To the reader: each result here is what a machine-learned model estimates the named functional would give, not a calculation or measurement. Some random noise has been added.

Q: What is the ML-r²SCAN+rVV10 relaxed work of separation (impurity left on the energetically preferred surface) for the Pd (001)/ZrO2 (110) (polar orthorhombic hafnia structure) interface after the addition of a sheet density of 4.5e14 H atoms per cm² (remark: this method failed a lab check: a work of adhesion's change between two substrates)? A: 1.5 J/m2.
We report the ML-r²SCAN+rVV10 work of separation (relaxed separated slabs minus the joined interface, per unit area, with the impurity on its preferred side) for a film of Ag (111) on TaN-terminated Ta2N (11-21) (ε-Fe2N structure) with N at 2/3 monolayer coverage at the interface (remark: this method has passed no lab check, and failed one on pairs that react) as about 0.9 J/m2.
ML-r²SCAN+rVV10 work of separation (relaxed, with the impurity staying on whichever surface gives the lower energy) for the Cu3Au (111)/Al-terminated Ti2AlN (0001) (211 MAX structure) interface after the addition of N at an areal density of 7.0 nm^-2 (remark: this method has passed no lab check, and failed one on pairs that react): 2.24 J/m2.
The relaxed separation energy per unit area that ML-DFT-r2SCAN assigns to the Ir (111)/YF3 (111) (β-YF3 structure) interface with Cl at 0.44 monolayer coverage (remark: not checked against measurements) is 0.1 J/m2.
For the work of separation after relaxation of an overlayer of W (110) on Nb2O5 (111) (B-type pentoxide structure) with S at an areal density of 6.9 nm^-2 at the buried interface (remark: this method failed a lab check: a work of adhesion's change between two substrates), ML-r²SCAN+rVV10 yields 0.35 J/m2.
Density functional theory with ML-r²SCAN+rVV10 puts the relaxed adhesion energy (work per area to split the interface, minimized over which surface keeps the impurity) for an interface holding an amount of B equivalent to 1.08 ML between Au (001) and WO3 (001) (monoclinic tungsten trioxide structure) (remark: this method failed a lab check: a work of adhesion's change between two substrates) at about 1.2 J/m2.
Within the ML-DFT-r2SCAN approximation, the work of separation (relaxed, with the impurity staying on whichever surface gives the lower energy) for the Nb (110)-on-SnO2 (100) (rutile structure) interface carrying B impurities at 8.8e14 cm⁻² (remark: not checked against measurements) takes the value about 2.6 J/m2.
For reference, the ML-DFT-r2SCAN relaxed adhesion energy (work per area to split the interface, minimized over which surface keeps the impurity) for the Nb (110)/TiAl-terminated Ti3AlC (111) (antiperovskite structure) interface with 4.4 atoms/nm² of B (remark: not checked against measurements) is 4.59 J/m2.
